Approximate values: calculated results with some random noise added.

In approximate r2SCAN, the metastable charge-state transition level (0/1+) referenced to the VBM associated with Sn on Ga's site next to a vacancy of Ga in β-Ga2O3 (C2/m) (remark: Sn_Ga–v_Ga can rearrange into a lower defect) is about 0.18 eV.
In approximate r²SCAN with HSE06 band edges, the n-type SBH associated with the WGe2/AlN(000-1) metal-semiconductor junction (remark: this method failed its lab check) is 2.76 eV.
Estimated change in band lineup (Al0.5Ga0.5As minus GaAs) for Bi in place of As at the interface of Al0.5Ga0.5As on GaAs(001) (1.56×10¹⁴ per cm²) (approximate r2SCAN): about 0.0 eV.
Density functional theory with approximate r2SCAN puts the energy with respect to the main interfacial site when replacing Ge in the germanium interior for lead occupying the germanium site at the interface of GaAs grown on (110)-oriented germanium (1.46×10¹⁴/cm²) at about 0.1 eV.
The approximate r2SCAN value of the E_rel (lowest found at r = 4.47 Å, q = -3, zero at the nearest pair) for a N–Sr defect pair (NO–SrHf) in ferroelectric orthorhombic hafnium oxide is about -0.4 eV.
If approximate r²SCAN (VASP, relaxed) is used for Ga_Si in the film at the a-Ti0.50(Si,Ge)0.50/Si0.5Ge0.5 interface (sample 4, site 11, neighbors: 6 Ti, 1 Ge, 2 Si), the resulting energy of segregation from the bulk is about -0.19 eV.
Our approximate r2SCAN estimate of the metastable charge-state transition level (3+/4+) referenced to the VBM for a Mg–S defect pair (MgHf–SO) in monoclinic hafnium oxide (remark: Mg_Hf–S_O(+4) may not be converged) is 1.21 eV.
With exchange and correlation described by approximate r²SCAN+rVV10 with HSE06 band edges, the VBM of BaTiO3 relative to Sr2ZnN2 for BaTiO3(100) (Amm2) grown on Sr2ZnN2(001) (I4/mmm) is -2.65 eV.
The Eb (positive = bound) for neutral defects obtained with approximate HSE06 for vanadium at the Si position neighboring the C self-interstitial in 4H-silicon carbide (P6_3mc, no. 186) is 2.10 eV.
Within the approximate r2SCAN approximation, the change in band lineup (In0.5Al0.5As minus InP) for B replacing Al or In at the interface of In0.5Al0.5As grown on InP(001) (0.72×10¹⁴/cm²) takes the value about 0.02 eV.
Based on approximate r²SCAN+rVV10 with HSE06 band edges, the CBM of ZrSeS relative to PtSeTe for ZrSeS on PtSeTe (remark: unreliable, as it has next to no gap) is estimated at -0.90 eV.
Checked the approximate HSE06 Eb (positive = bound) for neutral defects for a N–Si defect pair (NO–SiZr) in m-zirconia and got 0.7 eV.
Here the site-energy difference ΔE (In0.5Ga0.5P interior − GaAs interior) for Se replacing As or P at the interface of In0.5Ga0.5P grown on GaAs(001) (1.56×10¹⁴/cm²) is given by approximate HSE06 as about -0.13 eV.
The approximate r²SCAN+rVV10 with HSE06 band edges data give the n-type SBH for BaTiO3(11-20) (R3m) contacted by CuAu(110) (P4/mmm) (remark: this method failed a lab check: a barrier's change between two metals on one substrate) as about 0.74 eV.
The approximate HSE06 value of the Eb (positive = bound) for neutral defects for a Cl–vacancy defect pair (ClO–VO) in monoclinic zirconia (P2_1/c, no. 14) is 0.34 eV.
Density functional theory with approximate HSE06 puts the peak energy of the highest guest-atom jump for diffusion of the P_As-v_As complex in zinc-blende aluminum arsenide (1- charge state) at 2.74 eV.
